Task: estimate the ML-r2SCAN+rVV10 result for Cs1 Li1 Se3 Ti1 in No. 63.
Answer: hole mass 0.62 m₀

Q: What does ML-r2SCAN give for I3 Na2 O11 Tb1 in No. 7?
A: The hole mass is 6.1 m₀.

Q: What does ML-r2SCAN give for Na4 O24 S3 Ti8 Y6 in No. 40?
A: The hole mass is 1.87 m₀.

Q: What does ML-r2SCAN+rVV10 give for C₁₆H₂₆O₂Hf₂ in No. 156?
A: The hole mass is 8.7 m₀.

Q: What does ML-r2SCAN+U+rVV10 give for VCl₂·2H₂O in No. 12?
A: The hole mass is 23.7 m₀.

Task: estimate the ML-r2SCAN+rVV10 result for C1 Cl4 Mn1 Sc2 in No. 166.
Answer: hole mass 3.11 m₀

Task: estimate the ML-r2SCAN result for PaCu2H3Ti2O10 in C2/m.
Answer: hole mass 6.0 m₀

Task: estimate the ML-r2SCAN+rVV10, averaged at 300 K result for SbO(AsO4) in Pnma.
Answer: direction-averaged hole mass 3.6 m₀

Task: estimate the ML-r2SCAN+U result for Ca2 Ni1 O6 Zr1 in No. 225.
Answer: hole mass 2.19 m₀

Q: What does ML-r2SCAN give for SrVSeO6 in P-1?
A: The hole mass is 10.6 m₀.

Task: estimate the ML-r2SCAN+rVV10 result for PbTcBr6 in C2/m.
Answer: hole mass 2.04 m₀

Q: What does ML-r2SCAN+rVV10 give for Li₂BaSe₃·7H₂O in No. 2?
A: The hole mass is 3.6 m₀.

Task: estimate the ML-r2SCAN+U result for Hf2 O6 Ti1 in No. 15.
Answer: hole mass 2.47 m₀

Task: estimate the ML-r2SCAN result for LaPO4 in I41/amd.
Answer: hole mass 2.95 m₀

Task: estimate the ML-r2SCAN result for B3 La2 O9 Y1 in No. 15.
Answer: hole mass 3.5 m₀

Task: estimate the ML-r2SCAN result for Fe1 O8 S2 Zn1 in No. 14.
Answer: hole mass 29.5 m₀